Machine-learning estimates, not calculations

monoclinic HfO2 (P21/c), Se occupying one O site next to Ti occupying one Hf site by surrogate HSE06 (remark: shallow levels aren't counted) => E_C − ε(0/-1) 1.86 eV
4H-SiC, extra Cr atom between lattice sites adjacent to the Cl_C substitutional defect by ML-predicted HSE06 (remark: shallow levels aren't counted) => thermodynamic charge transition level (+3/+2) from the valence band 1.2 eV
InGaZnO4 (P2/m), Re on Zn's site next to Zr on In's site, an ordered alloy by ML-predicted HSE06 (remark: shallow levels aren't counted) => +4/+3 ionization level above the VBM 1.45 eV
β-Si3N4, C on the N sublattice and Fe substituting for Si on neighbouring sites by estimated HSE06 (remark: shallow levels aren't counted) => -1/-2 level relative to the VBM 3.5 eV
zircon (ZrSiO4), 1NN complex of Cr at an interstitial site with an interstitial Cr atom by ML-HSE06 => association energy for Cr_i(+1) + Cr_i(+2) → Cr_i–Cr_i(+3) -0.08 eV
HfZrO4 (Pc), Ag on Hf's site next to Ga on Zr's site, an ordered alloy by estimated HSE06 (remark: shallow levels aren't counted) => location of ε(+1/0) above the valence band edge 0.53 eV
zinc-blende AlAs, Ga(Al) diffusing via V(Al) in charge state -3 by ML-estimated r2SCAN => migration barrier 1.97 eV
zircon-type HfSiO4, Sn at a site normally held by Hf and interstitial Cl side by side by ML-predicted HSE06 => binding energy in the neutral charge state 0.37 eV
α-quartz SiO2 (P3221), nearest-neighbour configuration of Fe at a site normally held by Si and one K atom in an interstitial position by ML-predicted HSE06 => neutral complex dissociation energy 6.53 eV
rhombohedral LaAlO3, Sr in place of one La atom beside Se on the O site by ML-predicted HSE06 => neutral-state association energy 1.25 eV
hexagonal La2O3, complex of titanium replacing a lanthanum atom and a Zn_La substitution by ML-estimated HSE06 (remark: shallow levels aren't counted) => ε(+1/0) − E_V 0.8 eV
zinc-blende GaAs, 1NN complex of substitutional Mg on the Ga site with Cu occupying one Ga site by ML-predicted HSE06 (remark: shallow levels aren't counted) => -2/-3 ionization level above the VBM 0.86 eV
c-Si, complex of an extra, interstitial Co atom and a Mn interstitial by ML-estimated HSE06 => Fermi-level-dependent binding energy at mid-gap 0.08 eV
wurtzite AlN, O at an interstitial site and Mg substituting for Al on neighbouring sites by ML-HSE06 => binding energy (positive if they attract) (Mg_Al(0) + O_i(0) → Mg_Al–O_i(0)) 0.99 eV
C (Fd-3m), S in place of one C atom paired with a Cu atom at an interstitial site by ML-predicted HSE06 (remark: shallow levels aren't counted) => ε(+3/+2) above the valence band maximum 0.48 eV
zinc-blende InP, diffusing S interstitials in the +1 charge state by surrogate r2SCAN => rate-limiting migration barrier 1.14 eV
β-Ga2O3, Se_O-Co_i complex by ML-estimated HSE06 => pair binding energy (Se_O(0) + Co_i(+1) → Se_O–Co_i(+1)) 0 eV
Au, In_Au bound to a nearest-neighbour Au vacancy, fcc by ML-predicted r2SCAN => hopping barrier for long-range diffusion 0.79 eV
GeO2 (P3121), S(i), q = -2, α-quartz by ML-predicted r2SCAN => activation energy for migration 0.53 eV
monoclinic ZrO2, nitrogen replacing an oxygen atom next to an extra, interstitial sodium atom by ML-HSE06 => binding energy of the complex formed via N_O(-1) + Na_i(+1) → N_O–Na_i(0) 0.34 eV
wurtzite GaN (P63mc), Cu on Ga's site next to interstitial Be by ML-HSE06 (remark: shallow levels aren't counted) => ε(+1/0) − E_V 0.57 eV
α-Al2O3, nearest-neighbor pair of a Sr_Al substitution and a Cd_Al substitution by ML-HSE06 (remark: shallow levels aren't counted) => location of ε(+1/0) above the valence band edge 0.76 eV
rutile SnO2 (P42/mnm), sodium on the tin site paired with zinc at a tin site by ML-estimated HSE06 => reaction energy gain for Na_Sn(+1) + Zn_Sn(0) → Na_Sn–Zn_Sn(+1) 1.75 eV
anatase (TiO2), K substituting for Ti paired with W substituting for Ti by estimated HSE06 => complex binding energy, K_Ti(-3) + W_Ti(+1) → K_Ti–W_Ti(-2) 0.35 eV
WS2, interstitial Mo atoms in the 0 charge state, bulk 2H by ML-r2SCAN => migration barrier 1.47 eV
sinoite (Si2N2O), P at a Si site beside Fe substituting for Si by estimated HSE06 => reaction energy gain for Fe_Si(-1) + P_Si(+1) → Fe_Si–P_Si(0) 1.02 eV
YF3 (Pnma), diffusing Zr interstitials carrying total charge +4, orthorhombic by ML-r2SCAN => energy barrier for diffusion (excluding formation) 2.32 eV
wurtzite ZnO, As_Zn-Li_Zn pair by ML-HSE06 (remark: shallow levels aren't counted) => energy of the +1/0 transition above the valence band top 1.91 eV
zinc-blende SiGe (F-43m), single Mg atom replacing Ge paired with C occupying one Si site at nearest-neighbour distance, an ordered alloy by estimated HSE06 => neutral-state association energy 0.83 eV
cubic BAs (F-43m), nearest-neighbour pair of As at a site normally held by B and Mg on the B sublattice by estimated HSE06 (remark: shallow levels aren't counted) => thermodynamic charge transition level (0/-1) from the valence band 1.63 eV
bixbyite In2O3 (Ia-3), nearest-neighbour pair of Te occupying one O site and the S-on-O substitution by surrogate HSE06 (remark: shallow levels aren't counted) => +2/0 transition level relative to the CBM (downward) 0.85 eV
ZnTe (F-43m), Pd_i [+2], zinc-blende by ML-estimated HSE06 => hopping barrier for long-range diffusion 0.67 eV